Machine-learning estimates, not calculations

According to estimated r2SCAN+rVV10, monoclinic LaNbO<sub>4</sub>(22-1) on an orthorhombic SnS(100) substrate has a W<sub>sep</sub> of 0.49 J m⁻².

At the estimated r2SCAN+rVV10 level, cubic ZrN(100) on a trigonal ZrS<sub>2</sub>(0001) substrate (remark: this method failed a lab check: work of separation) shows a W<sub>sep</sub> of 1.59 J m⁻².

According to estimated r2SCAN+rVV10, cubic PbTe(100) on a cubic NaCl(100) substrate has a W<sub>sep</sub> of 0.25 J m⁻².

According to estimated r2SCAN+rVV10, rhombohedral Sb(0001) on a trigonal Ti<sub>6</sub>O(0001) substrate has a W<sub>sep</sub> of 1.94 J m⁻².

At the estimated r2SCAN+rVV10 level, the delafossite-structured PdCoO<sub>2</sub>(01−12)/Mo(110) interface (remark: this method has passed no lab check, and failed one on pairs that react) shows a W<sub>sep</sub> of 3.61 J m⁻².

According to estimated r2SCAN+rVV10, Pmmn RuB2(001) on P42/mnm MoO2(101) has a W<sub>sep</sub> of 2.38 J m⁻².

At the estimated r2SCAN+rVV10 level, P6322 Ni3N(0001) on Pm-3m HoTl(111) shows a W<sub>sep</sub> of 3.26 J m⁻².

According to estimated r2SCAN+rVV10, hexagonal NbB<sub>2</sub>(10-11) on a hexagonal Ru(10-10) substrate has a W<sub>sep</sub> of 4.92 J m⁻².